Estimates, from a fitted model

# ML-estimated direct band gap [eV]; ML-estimated band gap [eV]; ML-estimated high-frequency dielectric constant
EuHfN2 1.30, 1.2, 9
YWN<sub>3</sub> 2.52, 2.0, 6.9
CuNdW<sub>2</sub>O<sub>8</sub> 2.35, 2.3, 5.0
Fe0.7Ga1.3O3 3.23, 2.6, 4.4
B<sub>7</sub>Al<sub>8</sub>InBrN<sub>2</sub> 2.05, 1.4, 7.9
Cu<sub>1.88</sub>Ag<sub>0.08</sub>S 1.62, 1.9, 9
Tm<sub>4</sub>Zn<sub>2</sub>InGaTe<sub>11</sub> 1.16, 1.0, 9
ScN3W 2.39, 1.7, 7.8
monoclinic HgH<sub>3</sub>O<sub>5</sub>I<sub>2</sub>S<sub>2</sub>N (space group C2/c, No. 15) 3.47, 3.0, 3.7
NbAg<sub>3</sub>Se<sub>4</sub> 2.43, 2.0, 5.5
scandium triiodide 2.74, 2.8, 4.8
VAg<sub>4</sub>Se<sub>4</sub> 1.22, 1.1, 8
K0.7Cs0.3YbW2O8 3.12, 4.2, 3.8
EuLaAgTe<sub>3</sub> 1.41, 1.4, 9
ordered Zn<sub>0.8</sub>Cd<sub>0.2</sub>Te<sub>0.8</sub>Se<sub>0.2</sub> 2.03, 2.0, 7.0
MnAs<sub>2</sub>S<sub>4</sub> 1.76, 1.8, 7.5
TlScP2S6.72O0.28 2.70, 2.3, 5.3
NbCu<sub>0.9</sub>Ag<sub>2.1</sub>Se<sub>4</sub> 2.38, 2.0, 5.8
monoclinic Sr<sub>0.91</sub>S<sub>0.09</sub>WO<sub>4</sub> (space group P2/c, No. 13) 4.77, 4.2, 3.7
ZnInCoS4 1.87, 1.7, 6.5
IrGe<sub>3</sub>P<sub>3</sub> 1.61, 1.3, 16
La<sub>1.5</sub>Bi<sub>0.5</sub>S<sub>3</sub> 1.83, 1.5, 9
tetragonal CsTe<sub>0.1</sub>O<sub>1.77</sub> (space group I4/mmm, No. 139) 3.51, 3.2, 2.6
Cs<sub>3</sub>Ga<sub>0.04</sub>Al<sub>0.96</sub>Te<sub>3</sub> 2.54, 2.7, 4.1
CuF<sub>7</sub>Pd<sub>2</sub> 2.39, 2.4, 3.3
Sr<sub>3</sub>Nd<sub>4</sub>Se<sub>9</sub> 2.37, 2.3, 6.5
ScCuTe<sub>2</sub> 0.99, 0.54, 12
MoRe<sub>0.001</sub>S<sub>1.999</sub> 1.89, 1.8, 12
HgIn<sub>2</sub>O<sub>4</sub> 2.16, 2.4, 4.5
cubic Cd<sub>0.14</sub>Zn<sub>0.86</sub>O (space group Fm-3m, No. 225) 2.95, 3.2, 4.2
K<sub>0.98</sub>Cs<sub>0.02</sub>Se 2.16, 1.7, 3.4
CdPdO<sub>2</sub> 1.71, 1.1, 7.4